Machine-learning estimates, not calculations

hexagonal titanium aluminum carbide 312 (0001)/cubic strontium fluoride (111) interface by ML-estimated r2SCAN+rVV10 (remark: this method failed a lab check: work of separation) → work of separation 0.89 J/m²
P63/mmc Ti3Al(10-10) on P-6m2 MoC(10-10) by ML-estimated r2SCAN+rVV10 → work of separation 5.37 J/m²
tetragonal tin(100)/orthorhombic Sr3Sn2O7(100) interface by ML-estimated r2SCAN+rVV10 (remark: this method failed a lab check: work of separation) → work of separation 0.67 J/m²
Fd-3m Bi2Ru2O7(111) on P-3m1 MgCl2(0001) by ML-estimated r2SCAN+rVV10 (remark: this method failed a lab check: work of separation) → work of separation 0.38 J/m²
hexagonal Ti2InN(0001)/orthorhombic germanium selenide (100) interface by ML-estimated r2SCAN+rVV10 (remark: this method failed a lab check: work of separation) → work of separation 2.95 J/m²
titanium disilicide (021) (Cmcm)/tetragonal PdHg(110) interface by ML-estimated r2SCAN+rVV10 → work of separation 2.23 J/m²
P63/mmc Mg(0001) on Pm-3m LaB6(111) by ML-estimated r2SCAN+rVV10 → work of separation 1.13 J/m²
cubic tetrairon nitride (111)/orthorhombic barium carbonate (001) interface by ML-estimated r2SCAN+rVV10 (remark: this method failed a lab check: work of separation) → work of separation 0.52 J/m²
tetragonal MnPd(001)/cubic Co2FeGa(100) interface by ML-estimated r2SCAN+rVV10 → work of separation 5.12 J/m²
tetragonal calcium peroxide (001)/orthorhombic Ba3GeO(010) interface by ML-estimated r2SCAN+rVV10 → work of separation 0.92 J/m²
orthorhombic zirconium digermanide (010)/cubic MgAg(100) interface by ML-estimated r2SCAN+rVV10 → work of separation 2.14 J/m²
orthorhombic YGe(010)/hexagonal Ti2AlN(10-10) interface by ML-estimated r2SCAN+rVV10 → work of separation 1.58 J/m²